Machine-learning estimates, not calculations

Crystal & Functional & Interfacial work of separation [J/m^2] \\
\hline
GaP (110) on top of Ag₂MoO₄ (110) & ML-predicted r2SCAN+rVV10 & 1.15 \\